Learned estimates of DFT results for known or invented materials:

ML-r2SCAN meta-GGA run on Ba10Bi2As3Pt4 (space group P-3m1) finished: mean linear CTE at 300 K = 15.1 ppm/°C
ML-r2SCAN meta-GGA run on Li4Au (space group I4/m), Au–Li antisite pair, charge: 0 finished: antisite pair formation energy (nearby sites) = 0.96 eV
ML-HSE06 hybrid DFT run on metavariscite (AlPO4·2H2O), (100) surface, from the bulk band edges finished: ionization potential (IP) = 8.85 eV
ML-r²SCAN on a learned potential's paths run on ScPdAs (space group P63/mmc), As hopping between interstitial positions, path: the easiest finished: migration barrier = 0.52 eV
ML-r²SCAN+rVV10 with HSE06 band edges run on Pm-3m CoAl(111) on P-6m2 InSe(0001) (remark: this method failed a lab check) finished: n-type SBH = 0.40 eV
ML-HSE06 with spin–orbit coupling run on junction between Sn and GaAs, coherently strained to (110)-oriented GaAs (remark: this method failed a lab check) finished: valence band step from GaAs to Sn = 0.85 eV
ML-HSE06 with spin–orbit coupling run on junction between InxGa1−xSb (x = 0.1875) and InxAl1−xSb (x = 0.4375), coherently strained to (001)-oriented In0.5625Al0.4375Sb (remark: this method failed a lab check) finished: conduction band step from In0.1875Ga0.8125Sb to In0.4375Al0.5625Sb = 0.69 eV
an ML model of a dielectric-dependent hybrid with spin–orbit coupling run on Ca0.5Pb0.5HfO3/CaHfO3 on BaSnO3(001) (remark: this method failed a lab check) finished: valence band step from CaHfO3 to Ca0.5Pb0.5HfO3 = 1.27 eV
ML-r²SCAN with HSE06 band edges run on WIr on Si(110), with segregated Sb (remark: this method failed a lab check) finished: n-type SBH = 0.46 eV
ML-r²SCAN+rVV10 run on Ti5Se4S6O40 (space group P-1) finished: bulk modulus = 37.3 GPa
ML-r2SCAN meta-GGA run on amorphous Hf83B8C3Mo6 (remark: a learned potential made the glass) finished: formation energy E_f = 0.00 eV/atom
ML-r2SCAN meta-GGA run on Nb in Pt at 600 K finished: ΔG_seg at grain boundaries = -0.07 eV
ML-r2SCAN meta-GGA run on CaMg2Al9 (space group R-3m) finished: shear modulus μ = 25.9 GPa
ML-r²SCAN with hybrid band edges run on amorphous HfxSn1−xO2 (x = 0.7)/InP gate stack (remark: a learned potential made the glass; this method failed a lab check) finished: conduction band offset (CBO, barrier for electrons) = 1.45 eV
ML-r²SCAN+rVV10 run on Rb2SnCl6 (space group Fm-3m), (111) surface finished: ionization potential (IP) = 7.20 eV
ML-r²SCAN+rVV10 run on Na2Pb(O2)(SO4) (space group Cmc21) finished: E_f = -1.67 eV/atom
ML-r²SCAN+rVV10 run on CaAcAgTeSe2 (space group Cmcm) finished: hole effective mass m_h* = 0.73 m_e
ML-r2SCAN meta-GGA run on Ag2HgS2 (space group C2/m) finished: E_f = -0.14 eV/atom
ML-r²SCAN+rVV10 run on SrHg(110) (Pm-3m) grown on Ac(100) (Fm-3m) (remark: this method failed a lab check) finished: interfacial work of separation = 1.20 J/m2
ML-HSE06 with spin–orbit coupling run on junction between InxGa1−xAs (x = 0.875) and GaAs1−xPx (x = 0.5), coherently strained to (001)-oriented InP (remark: this method failed a lab check) finished: valence band step from GaAs0.5P0.5 to In0.875Ga0.125As = 0.06 eV
ML-r2SCAN meta-GGA run on ordered Ca1.5Sr0.5InTaO6 (space group Pn-3m) finished: E_f = -2.92 eV/atom
ML-r2SCAN meta-GGA run on Ni16CuHf3O24(1-10) surface (space group P-1) finished: ionization potential (IP) = 4.91 eV
ML-r²SCAN with HSE06's shift run on non-crystalline Ga18Sn34Te48 (remark: a learned potential made the glass; this method failed a lab check) finished: estimated E_g (Tauc) = 0.49 eV
ML-r²SCAN with HSE06 band edges run on ScAsO4 (space group I41/amd), Cl on O's site, in the growth that favours it most (remark: further charges may be stable) finished: midgap formation energy = 2.68 eV
an ML model of a dielectric-dependent hybrid with spin–orbit coupling run on SrZr0.25Sn0.75O3/BaTiO3 on PrScO3(001) (remark: this method failed a lab check) finished: valence band step from BaTiO3 to SrZr0.25Sn0.75O3 = -0.98 eV
ML-r2SCAN meta-GGA run on Zn2Pt3O8 (space group R-3m) finished: bulk modulus = 143 GPa
ML-r2SCAN meta-GGA run on C2OF6 (space group C2) finished: m_e* = 1.88 m_e
an ML model of the study of a defect (r²SCAN, against HSE06's band edges) run on InGaS3 (space group P-1), Rh_In center (remark: further charges may be stable) finished: defect formation energy at mid-gap under the most favorable growth conditions = 1.06 eV
ML-r²SCAN+rVV10 run on amorphous Ta74Si21La5 oxide (remark: a learned potential made the glass) finished: density ρ = 6.38 g/cm³
ML-r2SCAN meta-GGA run on H2Hf(PO4)2 (space group P-3) finished: high-frequency relative permittivity = 2.59
ML-r²SCAN with HSE06's shift run on amorphous Nb51Si33Pb16 oxide (remark: a learned potential made the glass; this method failed a lab check) finished: estimated E_g (Tauc) = 4.26 eV
ML-r²SCAN+rVV10 run on Sn3SSe2 (space group P-3m1) finished: estimated E_gap = 0.00 eV